Q: What does ML-r2SCAN with hybrid band edges give for GaN with a Be0.9Si0.1S1.1 overlayer (remark: a learned potential made the glass; this method failed a lab check)?
A: The conduction band offset (CBO, barrier for electrons) is 2.03 eV.

Task: estimate the ML-r2SCAN with hybrid band edges result for 4H-SiC with an Y0.7Sc0.3O1.5 overlayer (remark: a learned potential made the glass; this method failed a lab check).
Answer: conduction band offset (CBO, barrier for electrons) 0.14 eV

Task: estimate the ML-r2SCAN with hybrid band edges result for 4H-SiC with a Si0.3Ti0.7O2 overlayer (remark: a learned potential made the glass; this method failed a lab check).
Answer: conduction band offset (CBO, barrier for electrons) 0.19 eV

Q: What does ML-r2SCAN with hybrid band edges give for 1L WSe2 with a Hf0.6Nb0.4O2.2 overlayer (remark: a learned potential made the glass; this method failed a lab check)?
A: The conduction band offset (CBO, barrier for electrons) is 0.30 eV.

Q: What does ML-r2SCAN with hybrid band edges give for GaN with a Zr0.1Ti0.9O2 overlayer (remark: a learned potential made the glass; this method failed a lab check)?
A: The conduction band offset (CBO, barrier for electrons) is 0.62 eV.

Q: What does ML-r2SCAN with hybrid band edges give for amorphous MgZnO2 on SiGe (remark: a learned potential made the glass; this method failed a lab check)?
A: The conduction band offset (CBO, barrier for electrons) is 0.39 eV.

Task: estimate the ML-r2SCAN with hybrid band edges result for InAlAs2 with a Ta0.8Nb0.2O1.52N0.65 overlayer (remark: a learned potential made the glass; this method failed a lab check).
Answer: conduction band offset (CBO, barrier for electrons) 0.37 eV

Task: estimate the ML-r2SCAN with hybrid band edges result for 4H-SiC with a Ge0.8Nb0.2O2.1 overlayer (remark: a learned potential made the glass; this method failed a lab check).
Answer: conduction band offset (CBO, barrier for electrons) 0.40 eV

Q: What does ML-r2SCAN with hybrid band edges give for 4H-SiC with an Al2Ge2O7 overlayer (remark: a learned potential made the glass; this method failed a lab check)?
A: The conduction band offset (CBO, barrier for electrons) is 0.30 eV.

Q: What does ML-r2SCAN with hybrid band edges give for InGaAs2 with a Si0.8Dy0.2O1.9 overlayer (remark: a learned potential made the glass; this method failed a lab check; 4f levels left out)?
A: The conduction band offset (CBO, barrier for electrons) is 4.19 eV.

Q: What does ML-r2SCAN with hybrid band edges give for 4H-SiC with a Ca2Ga2O5 overlayer (remark: a learned potential made the glass; this method failed a lab check)?
A: The conduction band offset (CBO, barrier for electrons) is -0.60 eV.

Task: estimate the ML-r2SCAN with hybrid band edges result for 4H-SiC with a Si0.6Hf0.4O1.45N0.36 overlayer (remark: a learned potential made the glass; this method failed a lab check).
Answer: conduction band offset (CBO, barrier for electrons) 1.61 eV

Q: What does ML-r2SCAN with hybrid band edges give for amorphous Sn0.9La0.1O1.95 on 3C-SiC (remark: a learned potential made the glass; this method failed a lab check)?
A: The conduction band offset (CBO, barrier for electrons) is -1.09 eV.

Q: What does ML-r2SCAN with hybrid band edges give for SiGe3 with a Si0.6Sr0.4O0.97N0.42 overlayer (remark: a learned potential made the glass; this method failed a lab check)?
A: The conduction band offset (CBO, barrier for electrons) is 2.56 eV.

Task: estimate the ML-r2SCAN with hybrid band edges result for SiGe3 with a B0.7Nb0.3O1.8 overlayer (remark: a learned potential made the glass; this method failed a lab check).
Answer: conduction band offset (CBO, barrier for electrons) 1.44 eV

Q: What does ML-r2SCAN with hybrid band edges give for GaN with a Be0.6Ti0.4O1.4 overlayer (remark: a learned potential made the glass; this method failed a lab check)?
A: The conduction band offset (CBO, barrier for electrons) is 1.05 eV.

Task: estimate the ML-r2SCAN with hybrid band edges result for GaN with a Ta0.9Hf0.1O2.45 overlayer (remark: a learned potential made the glass; this method failed a lab check).
Answer: conduction band offset (CBO, barrier for electrons) 1.30 eV

Q: What does ML-r2SCAN with hybrid band edges give for amorphous Mg0.7Ta0.3O1.8 on monolayer MoS2 (remark: a learned potential made the glass; this method failed a lab check)?
A: The conduction band offset (CBO, barrier for electrons) is 2.57 eV.

Task: estimate the ML-r2SCAN with hybrid band edges result for 1L WSe2 with a Ti0.8Lu0.2O1.38N0.35 overlayer (remark: a learned potential made the glass; this method failed a lab check).
Answer: conduction band offset (CBO, barrier for electrons) 0.02 eV

Q: What does ML-r2SCAN with hybrid band edges give for Ge with a Sr0.8Si0.2O1.2 overlayer (remark: a learned potential made the glass; this method failed a lab check)?
A: The conduction band offset (CBO, barrier for electrons) is 2.35 eV.

Task: estimate the ML-r2SCAN with hybrid band edges result for amorphous Ti0.9La0.1O1.95 on Si3Ge (remark: a learned potential made the glass; this method failed a lab check).
Answer: conduction band offset (CBO, barrier for electrons) 0.43 eV

Q: What does ML-r2SCAN with hybrid band edges give for InGaSb2 with a NdTaO4 overlayer (remark: a learned potential made the glass; this method failed a lab check; 4f levels left out)?
A: The conduction band offset (CBO, barrier for electrons) is 2.65 eV.

Q: What does ML-r2SCAN with hybrid band edges give for amorphous Si0.6Be0.4O1.6 on monolayer MoS2 (remark: a learned potential made the glass; this method failed a lab check)?
A: The conduction band offset (CBO, barrier for electrons) is 3.18 eV.

Task: estimate the ML-r2SCAN with hybrid band edges result for GaN with a Ge0.8Ti0.2O1.03N0.11 overlayer (remark: a learned potential made the glass; this method failed a lab check).
Answer: conduction band offset (CBO, barrier for electrons) 1.00 eV

Task: estimate the ML-r2SCAN with hybrid band edges result for amorphous Be0.6Si0.4S1.4 on GaN (remark: a learned potential made the glass; this method failed a lab check).
Answer: conduction band offset (CBO, barrier for electrons) 2.23 eV

Q: What does ML-r2SCAN with hybrid band edges give for amorphous Al0.8In0.2O1.5 on monolayer MoS2 (remark: a learned potential made the glass; this method failed a lab check)?
A: The conduction band offset (CBO, barrier for electrons) is 1.03 eV.

Q: What does ML-r2SCAN with hybrid band edges give for SiGe with a Ga0.6Al0.4O1.5 overlayer (remark: a learned potential made the glass; this method failed a lab check)?
A: The conduction band offset (CBO, barrier for electrons) is 0.38 eV.

Q: What does ML-r2SCAN with hybrid band edges give for GaN with a Sc0.9La0.1O1.5 overlayer (remark: a learned potential made the glass; this method failed a lab check)?
A: The conduction band offset (CBO, barrier for electrons) is 1.71 eV.

Task: estimate the ML-r2SCAN with hybrid band edges result for amorphous La0.9Ca0.1O1.24N0.14 on GaN (remark: a learned potential made the glass; this method failed a lab check).
Answer: conduction band offset (CBO, barrier for electrons) 1.08 eV

Q: What does ML-r2SCAN with hybrid band edges give for amorphous Si0.6B0.4O1.8 on Ge (remark: a learned potential made the glass; this method failed a lab check)?
A: The conduction band offset (CBO, barrier for electrons) is 4.71 eV.

Task: estimate the ML-r2SCAN with hybrid band edges result for 1L MoS2 with an In0.5Pr0.5O1.29N0.14 overlayer (remark: a learned potential made the glass; this method failed a lab check; 4f levels left out).
Answer: conduction band offset (CBO, barrier for electrons) 1.63 eV

Task: estimate the ML-r2SCAN with hybrid band edges result for GaN with a Sc0.5Hf0.5O1.5N0.17 overlayer (remark: a learned potential made the glass; this method failed a lab check).
Answer: conduction band offset (CBO, barrier for electrons) 1.54 eV